ML-HSE06 with spin–orbit coupling gives AlAs0.5625P0.4375/Al0.1875Ga0.8125As0.75Sb0.25 on GaAs(001) (remark: this method failed a lab check) a conduction band offset ΔE_c (positive if lower in AlAs0.5625P0.4375) of 0.33 eV.

ML-HSE06 with spin–orbit coupling gives the interface of AlGaN (Al content 12.5%) with InGaN (In content 12.5%), (0001) orientation, at the in-plane lattice constant of GaN (remark: this method failed a lab check) a conduction band offset ΔE_c (positive if lower in Al0.125Ga0.875N) of -0.50 eV.

ML-HSE06 with spin–orbit coupling gives Al0.5625Ga0.4375As0.6875P0.3125/Al0.125Ga0.875As0.75Sb0.25 on InP(110) (remark: this method failed a lab check) a conduction band offset ΔE_c (positive if lower in Al0.5625Ga0.4375As0.6875P0.3125) of -0.25 eV.

ML-HSE06 with spin–orbit coupling gives the interface of InGaP (In content 43.75%) with AlGaAs (Al content 6.25%), (110) orientation, at the in-plane lattice constant of Ge (remark: this method failed a lab check) a conduction band offset ΔE_c (positive if lower in In0.4375Ga0.5625P) of -0.15 eV.

ML-HSE06 with spin–orbit coupling predicts that the interface of CdSe with AlSb, (001) orientation, at the in-plane lattice constant of ZnTe (remark: this method failed a lab check) has a conduction band offset ΔE_c (positive if lower in CdSe) of 1.29 eV.

ML-HSE06 with spin–orbit coupling gives the interface of GaAsSb (Sb content 68.75%) with Al0.8125Ga0.1875As0.125P0.875, (001) orientation, at the in-plane lattice constant of GaAs (remark: this method failed a lab check) a conduction band offset ΔE_c (positive if lower in GaAs0.3125Sb0.6875) of -0.37 eV.

ML-HSE06 with spin–orbit coupling gives Al0.125Ga0.875As/In0.5625Ga0.4375As0.8125Sb0.1875 on GaAs(001) (remark: this method failed a lab check) a conduction band offset ΔE_c (positive if lower in Al0.125Ga0.875As) of -0.44 eV.

ML-HSE06 with spin–orbit coupling predicts that the interface of Ge with AlGaAs (Al content 68.75%), (001) orientation, at the in-plane lattice constant of GaAs (remark: this method failed a lab check) has a conduction band offset ΔE_c (positive if lower in Ge) of 0.17 eV.

ML-HSE06 with spin–orbit coupling predicts that the interface of AlPSb (Sb content 18.75%) with InAlP (In content 37.5%), (001) orientation, at the in-plane lattice constant of In0.5Al0.5As (remark: this method failed a lab check) has a conduction band offset ΔE_c (positive if lower in AlP0.8125Sb0.1875) of 0.22 eV.

ML-HSE06 with spin–orbit coupling gives the interface of AlGaN (Al content 18.75%) with Mg0.125Cd0.1875Zn0.6875O, (0001) orientation, at the in-plane lattice constant of In0.1Ga0.9N (remark: this method failed a lab check) a conduction band offset ΔE_c (positive if lower in Al0.1875Ga0.8125N) of -0.83 eV.

ML-HSE06 with spin–orbit coupling gives the interface of SiGe (Ge content 84.375%) with Ge, (001) orientation, at the in-plane lattice constant of Si (remark: this method failed a lab check) a conduction band offset ΔE_c (positive if lower in Si0.15625Ge0.84375) of 0.08 eV.

ML-HSE06 with spin–orbit coupling gives Si0.34375Ge0.65625/Si0.625Ge0.375 on Si0.59Ge0.41(001) (remark: this method failed a lab check) a conduction band offset ΔE_c (positive if lower in Si0.34375Ge0.65625) of -0.18 eV.

ML-HSE06 with spin–orbit coupling predicts that the interface of InGaP (In content 56.25%) with InP, (001) orientation, at the in-plane lattice constant of Al0.5Ga0.5P (remark: this method failed a lab check) has a conduction band offset ΔE_c (positive if lower in In0.5625Ga0.4375P) of -0.34 eV.

ML-HSE06 with spin–orbit coupling gives the interface of InAsP (P content 31.25%) with Al0.875Ga0.125As0.6875Sb0.3125, (001) orientation, at the in-plane lattice constant of GaSb (remark: this method failed a lab check) a conduction band offset ΔE_c (positive if lower in InAs0.6875P0.3125) of 0.83 eV.

ML-HSE06 with spin–orbit coupling gives the interface of SiGe (Ge content 90.625%) with SiSn (Sn content 12.5%), (001) orientation, at the in-plane lattice constant of Si0.625Ge0.375 (remark: this method failed a lab check) a conduction band offset ΔE_c (positive if lower in Si0.09375Ge0.90625) of -0.37 eV.

ML-HSE06 with spin–orbit coupling predicts that the interface of ZnSe with In0.25Ga0.75As0.125P0.875, (001) orientation, at the in-plane lattice constant of GaAs (remark: this method failed a lab check) has a conduction band offset ΔE_c (positive if lower in ZnSe) of 0.11 eV.

ML-HSE06 with spin–orbit coupling gives the interface of ZnMgS (Zn content 18.75%) with InAlSb (In content 12.5%), (001) orientation, at the in-plane lattice constant of InP (remark: this method failed a lab check) a conduction band offset ΔE_c (positive if lower in Zn0.1875Mg0.8125S) of 0.05 eV.

ML-HSE06 with spin–orbit coupling gives the interface of Si with Si0.5Ge0.375Sn0.125, (001) orientation, at the in-plane lattice constant of Si0.25Ge0.75 (remark: this method failed a lab check) a conduction band offset ΔE_c (positive if lower in Si) of 0.56 eV.

ML-HSE06 with spin–orbit coupling gives In0.3125Ga0.6875P/Al0.5625Ga0.4375As0.8125P0.1875 on InP(001) (remark: this method failed a lab check) a conduction band offset ΔE_c (positive if lower in In0.3125Ga0.6875P) of 0.10 eV.

ML-HSE06 with spin–orbit coupling gives the interface of InGaAs (In content 68.75%) with AlGaAs (Al content 18.75%), (001) orientation, at the in-plane lattice constant of InP (remark: this method failed a lab check) a conduction band offset ΔE_c (positive if lower in In0.6875Ga0.3125As) of 0.47 eV.

ML-HSE06 with spin–orbit coupling predicts that the interface of ZnCdSe (Zn content 43.75%) with Cd0.3125Mg0.6875S0.625Se0.375, (001) orientation, at the in-plane lattice constant of InP (remark: this method failed a lab check) has a conduction band offset ΔE_c (positive if lower in Zn0.4375Cd0.5625Se) of 0.60 eV.

ML-HSE06 with spin–orbit coupling predicts that Si0.40625Ge0.59375/GaAs0.6875P0.3125 on GaAs(110) (remark: this method failed a lab check) has a conduction band offset ΔE_c (positive if lower in Si0.40625Ge0.59375) of 0.19 eV.

ML-HSE06 with spin–orbit coupling gives In0.5625Al0.4375As0.8125Sb0.1875/In0.0625Ga0.9375Sb on Al0.8125Ga0.1875Sb(001) (remark: this method failed a lab check) a conduction band offset ΔE_c (positive if lower in In0.5625Al0.4375As0.8125Sb0.1875) of 0.27 eV.

ML-HSE06 with spin–orbit coupling predicts that the interface of Cd0.875Mg0.125Se0.25Te0.75 with InSb, (001) orientation, at the in-plane lattice constant of InSb (remark: this method failed a lab check) has a conduction band offset ΔE_c (positive if lower in Cd0.875Mg0.125Se0.25Te0.75) of -0.35 eV.

ML-HSE06 with spin–orbit coupling predicts that GaAs0.4375Sb0.5625/AlSb on ZnTe(001) (remark: this method failed a lab check) has a conduction band offset ΔE_c (positive if lower in GaAs0.4375Sb0.5625) of 0.77 eV.

ML-HSE06 with spin–orbit coupling predicts that the interface of AlGaP (Al content 81.25%) with AlAs, (001) orientation, at the in-plane lattice constant of AlSb (remark: this method failed a lab check) has a conduction band offset ΔE_c (positive if lower in Al0.8125Ga0.1875P) of 0.29 eV.

ML-HSE06 with spin–orbit coupling predicts that Al0.5625Ga0.4375As/Al0.125Ga0.875As on GaAs(110) (remark: this method failed a lab check) has a conduction band offset ΔE_c (positive if lower in Al0.5625Ga0.4375As) of -0.25 eV.

ML-HSE06 with spin–orbit coupling gives AlAs0.25Sb0.75/InP on GaSb(001) (remark: this method failed a lab check) a conduction band offset ΔE_c (positive if lower in AlAs0.25Sb0.75) of -0.80 eV.

ML-HSE06 with spin–orbit coupling gives the interface of InAs with InGaAs (In content 25%), (001) orientation, at the in-plane lattice constant of InP (remark: this method failed a lab check) a conduction band offset ΔE_c (positive if lower in InAs) of 0.23 eV.

ML-HSE06 with spin–orbit coupling predicts that In0.8125Ga0.1875As0.6875P0.3125/Al0.5625Ga0.4375As on InP(001) (remark: this method failed a lab check) has a conduction band offset ΔE_c (positive if lower in In0.8125Ga0.1875As0.6875P0.3125) of 0.73 eV.

ML-HSE06 with spin–orbit coupling predicts that the interface of In0.9375Al0.0625As0.9375Sb0.0625 with In0.625Al0.375P0.375Sb0.625, (001) orientation, at the in-plane lattice constant of AlAs0.25Sb0.75 (remark: this method failed a lab check) has a conduction band offset ΔE_c (positive if lower in In0.9375Al0.0625As0.9375Sb0.0625) of 0.89 eV.

ML-HSE06 with spin–orbit coupling predicts that the interface of In0.375Al0.4375Ga0.1875P with In0.25Ga0.75As0.4375Sb0.5625, (001) orientation, at the in-plane lattice constant of GaP (remark: this method failed a lab check) has a conduction band offset ΔE_c (positive if lower in In0.375Al0.4375Ga0.1875P) of -0.13 eV.